Compound & Symmetry & Theory & Remark & Result \\
\hline
Ge0.96875Sn0.03125/Al0.25Ga0.75As0.5Sb0.5 interface (substrate: GaAs(001)) & - & ML-HSE06 + SOC & this method failed a lab check & conduction band lineup (second layer measured from the first layer) 0.28 eV \\
Ni(111)/B-ended MoB2(0001) (rhombohedral MoB2 type) interface & - & ML-r2SCAN+rVV10 & this method failed a lab check & interfacial cleavage energy 4.31 J m⁻² \\
amorphous Bi15.4W15.4O69.2 & - & ML-r2SCAN+rVV10 & a learned potential made the glass & elastic modulus 40.0 GPa \\
hexagonal SnLu2 & P63/mmc & ML-r2SCAN & - & compression modulus 67 GPa \\